Properties predicted by machine learning for materials that may not exist (not simulated directly):

When a film of V3Sn on InAlAs2(110) is calculated with ML-DFT-r2SCAN, the energy per unit interface area is 0.8 J m⁻². When B1 O9 Pr3 S1 [P63] is calculated with ML-DFT-HSE06, the high-frequency dielectric constant is 3.4. We ran ML-r²SCAN+rVV10 with HSE06 band edges on strontium selenide (100) on a cadmium diphosphide (100) substrate and found that its valence band offset ΔEv (positive if lower in CdP2) is -0.8 eV. We ran ML-DFT-PBEsol on the Hf3 In2 Te2 (0001) surface [P-3m1] and found that its work function φ is 4.7 eV. We ran ML-DFT-r2SCAN on magnesium tetrahydridoborate (Mg(BH4)2) [Pbcn] (remark: without LO-TO splitting) and found that its top zone-centre optical mode is 2695 1/cm. When C8H13ClN2O4Pd [P21/m] is calculated with ML-r²SCAN+rVV10, the electron effective mass is 12 m0. When As15 Cd4 Cr5 Zn6 [P63mc] is calculated with ML-DFT-r2SCAN (remark: without LO-TO splitting), the top zone-centre optical mode is 294 1/cm. When a single Sc ↔ Y site swap in P4 Sc1 Y1 Zr2 [P2/m] (charge: 0) is calculated with ML-DFT-r2SCAN, the formation energy of a close antisite pair is -0.1 eV.